Formula  Symmetry  Case  Method  Remark  Result
K2Pt(NH2)6  P-3  -  ML-r2SCAN and r2SCAN+rVV10  -  ε_s 5.75
junction between LaAlₓSc₁₋ₓO₃ (x = 0.75) and SrHfO₃ grown on LaInO₃(001)  -  -  an ML model of a dielectric-dependent hybrid with spin–orbit coupling  this method failed a lab check  valence band step from SrHfO₃ to LaAl₀.₇₅Sc₀.₂₅O₃ 0.58 eV
B3NdHf4O14  R-3m  -  ML-HSE06 hybrid DFT  4f levels left out  estimated electronic band gap 5.69 eV
Ba₄LaRu₃O₁₂  C2/m  -  ML-r2SCAN meta-GGA  -  formation energy -2.35 eV per atom
AlGeO₃  P3̄1m  point defect Cl_O, in the growth that favours it most  ML-r2SCAN with HSE06 band edges  further charges may be stable  energy of defect formation with the Fermi level at the gap centre 1.91 eV
Rb₃AcErTl₃Cl₁₂  P2₁/c  -  ML-r2SCAN and r2SCAN+rVV10  -  electronic part of the relative permittivity (ε_el) 2.94
MgAl2SiN4  P21/c  -  ML-r2SCAN meta-GGA  -  estimated electronic band gap 4.50 eV
two-layer Sn₂FeSe₄  -  -  ML-r2SCAN+rVV10  this method failed a lab check  interlayer separation energy 0.344 J/m^2
melt-quenched amorphous Si₇Hf₃Se₇₉Te₁₁  -  -  ML-r2SCAN+rVV10  a learned potential made the glass  Young's modulus E 13.8 GPa
NaNiVO₄(301) surface  Pnma  -  ML-r2SCAN+U  -  surface formation energy 0.90 J/m^2
LiNiGa₂  Pmma  -  ML-r2SCAN+rVV10  -  modulus of rigidity 53 GPa
CdZnTe₂(110) covered by YCo₃  -  -  ML-r2SCAN with HSE06 band edges  this method failed a lab check  Schottky barrier Φ_n 0.21 eV
La₂YMgSiN₅(010) surface  P1̄  -  ML-r2SCAN+rVV10  -  surface formation energy 1.46 J/m^2
GaP(001) covered by TaNi₃  -  -  ML-r2SCAN with HSE06 band edges  this method failed a lab check  Schottky barrier Φ_n 1.20 eV
BaPt₂P  I4₁/amd  Pt vacancy (Va_Pt) diffusion, path: the easiest  ML-r2SCAN on a learned potential's paths  -  E_m 1.32 eV
two-layer Na₂Pt(OH)₆  -  -  ML-r2SCAN+rVV10  this method failed a lab check  interlayer separation energy 0.620 J/m^2